Cu1 Ru1 Sc1 Zn1 in Pmmm was studied in ML-r2SCAN, where its magnon bandwidth equals 269 meV.

Ba2 Co1 Ga4 Zn3 in P-4m2 was studied in ML-r2SCAN, where its mean interband ε2 from 800 to 2500 nm equals 38.3.